Estimates, from a fitted model

Table. ML-estimated refractive index.
Tl2PdBr6 is 2.62
Cs4Rb3Sn2Sb3Se12 is 2.41
Na2CaMo2O8 is 1.78
Dy2ZnW2O10 is 2.13
Pr3Ga5O12 is 1.97
Rb2Zn2Cr3O12 is 1.88
Tl2SeCl6 (Fm-3m, No. 225) is 2.17
Sm4O3N2 (C2/m, No. 12) is 2.35